At the ML-r2SCAN+rVV10 level, a neutral Li vacancy in Rb2LiVSe4 in P-1 (Li-rich) shows a formation energy E_f of 3.15 eV.
According to ML-hybrid DFT (HSE06), AgIn5Se4S4 in P-42m, #111 has a high-frequency relative permittivity of 6.09.
At the ML-DFT (r2SCAN) level, NaNi6Al4 in P-6m2, #187 shows a bulk modulus of 136 GPa.
According to ML-DFT (r2SCAN), a (301) slab of Hf2TaSi2 in P4/mbm, #127 has a surface energy σ of 2.56 J m⁻².
According to ML-hybrid DFT (HSE06), a (112) slab of Zn5OS4 in I-4, #82 (from the bulk band edges) has an E_vac − E_VBM of 6.84 eV.
At the ML-DFT (r2SCAN) level, the Al(Br) alloy at 500 K shows a grain boundary segregation free energy of -1.64 eV.
According to an ML model of the study of adsorption in HSE06+D4 (starting from r2SCAN's structures), a (111) slab of Fe3Co in Pm-3m, #221 has a ΔE_ads(H2O) at the HSE06-D4 level of -0.67 eV.
At the ML-r2SCAN+rVV10 with HSE06 band edges level, single-layer MoTe2 supported on PdBi2 (remark: this method failed a lab check) shows an electron injection barrier of 0.37 eV.
According to ML-DFT (r2SCAN), a (110) slab of Mg5TaN4 in C2/c, #15 has a surface energy σ of 1.00 J m⁻².
According to ML-r2SCAN+rVV10 with HSE06 band edges, MoC(10-10)/Ca3Ti2O7(100) (remark: this method failed a lab check) has an electron injection barrier of 1.96 eV.
At the ML-DD-r2SCANH with spin-orbit coupling level, Cs2NaPu2Sb2Te6 in P21 shows an estimated E_gap of 0.86 eV.
According to ML-DFT (PBEsol), Nb64NiAl31Rh32 in P-6m2, #187 has an estimated E_gap of 0.00 eV.